Q: What does ML-r2SCAN+rVV10 give for Cr(110) on CuAlO2(01−12) (delafossite structure) (remark: this method failed a lab check)?
A: The interfacial work of separation is 2.05 J/m2.

Q: What does ML-r2SCAN+rVV10 give for a film of Re(0001) on Nb<sub>2</sub>O<sub>5</sub>(111) (B-type pentoxide type) (remark: this method failed a lab check)?
A: The interfacial work of separation is 1.54 J/m2.

Task: estimate the ML-r2SCAN+rVV10 result for a film of Cu(001) on Ti<sub>2</sub>N(101) (anti-rutile type) (remark: this method failed a lab check).
Answer: interfacial work of separation 2.94 J/m2

Q: What does ML-r2SCAN+rVV10 give for a film of Os(0001) on YB-terminated YB<sub>2</sub>(11−21) (aluminium diboride type) (remark: this method failed a lab check)?
A: The interfacial work of separation is 3.89 J/m2.

Task: estimate the ML-r2SCAN+rVV10 result for a film of Sb(0001) on Si-terminated V<sub>3</sub>Si(111) (A15 type) (remark: this method failed a lab check).
Answer: interfacial work of separation 1.90 J/m2

Task: estimate the ML-r2SCAN+rVV10 result for a film of Ru(0001) on CoSi(001) (FeSi type) (remark: this method failed a lab check).
Answer: interfacial work of separation 4.39 J/m2

Q: What does ML-r2SCAN+rVV10 give for a film of Pd(111) on V<sub>2</sub>O<sub>5</sub>(001) (shcherbinaite type) (remark: this method failed a lab check)?
A: The interfacial work of separation is 0.76 J/m2.

Q: What does ML-r2SCAN+rVV10 give for a film of Ru(0001) on C(0001) (graphite structure) (remark: this method failed a lab check)?
A: The interfacial work of separation is 0.87 J/m2.

Q: What does ML-r2SCAN+rVV10 give for Ag(111) on B-ended Mo2B(001) (CuAl2 structure) (remark: this method failed a lab check)?
A: The interfacial work of separation is 2.44 J/m2.

Task: estimate the ML-r2SCAN+rVV10 result for a film of Ir(001) on CoSi(110) (FeSi type) (remark: this method failed a lab check).
Answer: interfacial work of separation 4.72 J/m2

Task: estimate the ML-r2SCAN+rVV10 result for CuPd(110) on Al-ended LiAlO2(101) (γ-LiAlO2 structure) (remark: this method failed a lab check).
Answer: interfacial work of separation 1.41 J/m2

Q: What does ML-r2SCAN+rVV10 give for Mo(110) on WO3(−101) (monoclinic tungsten trioxide structure) (remark: this method failed a lab check)?
A: The interfacial work of separation is 1.69 J/m2.

Q: What does ML-r2SCAN+rVV10 give for Al(111) on Pt2Si(101) (ThH2 structure) (remark: this method failed a lab check)?
A: The interfacial work of separation is 2.74 J/m2.

Q: What does ML-r2SCAN+rVV10 give for a film of CuPd(110) on Si-terminated RuSi(111) (caesium chloride type) (remark: this method failed a lab check)?
A: The interfacial work of separation is 3.35 J/m2.

Task: estimate the ML-r2SCAN+rVV10 result for a film of Ni(001) on TiN(001) (rock salt type) (remark: this method failed a lab check).
Answer: interfacial work of separation 2.90 J/m2

Task: estimate the ML-r2SCAN+rVV10 result for a film of Cr(110) on ZrC(001) (rock salt type) (remark: this method failed a lab check).
Answer: interfacial work of separation 2.98 J/m2

Q: What does ML-r2SCAN+rVV10 give for a film of In(101) on BeAl<sub>2</sub>O<sub>4</sub>(101) (olivine type) (remark: this method failed a lab check)?
A: The interfacial work of separation is 0.71 J/m2.

Task: estimate the ML-r2SCAN+rVV10 result for a film of Pb(111) on ThO<sub>2</sub>(110) (fluorite type) (remark: this method failed a lab check).
Answer: interfacial work of separation 0.62 J/m2

Q: What does ML-r2SCAN+rVV10 give for a film of Al(001) on ZrO<sub>2</sub>(−111) (baddeleyite structure) (remark: this method failed a lab check)?
A: The interfacial work of separation is 1.08 J/m2.

Q: What does ML-r2SCAN+rVV10 give for a film of Zn(0001) on Al-terminated LiAlO<sub>2</sub>(101) (γ-LiAlO2 type) (remark: this method failed a lab check)?
A: The interfacial work of separation is 0.85 J/m2.

Q: What does ML-r2SCAN+rVV10 give for Pt(111) on Na2O(110) (antifluorite structure) (remark: this method failed a lab check)?
A: The interfacial work of separation is 1.37 J/m2.

Q: What does ML-r2SCAN+rVV10 give for a film of Ag(001) on Al-terminated Ta<sub>2</sub>AlC(0001) (211 MAX type) (remark: this method failed a lab check)?
A: The interfacial work of separation is 2.67 J/m2.

Q: What does ML-r2SCAN+rVV10 give for a film of W(110) on TaC(110) (rock salt type) (remark: this method failed a lab check)?
A: The interfacial work of separation is 5.40 J/m2.

Task: estimate the ML-r2SCAN+rVV10 result for a film of Li(110) on Y<sub>2</sub>Si<sub>2</sub>O<sub>7</sub>(110) (thortveitite type) (remark: this method failed a lab check).
Answer: interfacial work of separation 0.97 J/m2